Estimated by a model fitted to DFT

estimated r2SCAN+rVV10 gives P-3m1 CaMg2Sb2(0001) on R-3m CdCl2(0001) a work of separation (WoS) of 0.3 J/m².
estimated r2SCAN+rVV10 predicts that the Sn(110) (I41/amd)/FePt(001) (P4/mmm) interface has a work of separation (WoS) of 3 J/m².